These calculated values have been blurred a little, so none is exact

* monoclinic HfO2 [P2_1/c, #14], Si–Lu defect pair (Si_Hf–Lu_Hf): approximate HSE06 binding energy of the complex (positive means attraction) for neutral pair from neutral constituents 0.88 eV
* 4H-SiC [P63mc], vacancy of Si next to interstitial H: approximate HSE06 (remark: v_Si–H_i can rearrange into a lower defect; v_Si can rearrange into a lower defect) binding energy of the complex (positive means attraction) for V_Si′ + H_i′ → (V_Si-H_i)′′ 3.56 eV
* zinc-blende GaAs [F-43m, #216], vacancy–Mg defect pair (V_As–Mg_Ga): approximate HSE06 (remark: v_As can rearrange into a lower defect) binding energy of the complex (positive means attraction) for p-type limit, EF = Ev 0.69 eV
* α-quartz SiO2 [P3221], C on Si's site next to interstitial K: approximate HSE06 (remark: the host may rearrange around C_Si–K_i(-1); the host may rearrange around K_i(-1)) binding energy of the complex (positive means attraction) for C_Si× + K_i′ → (C_Si-K_i)′ 2.09 eV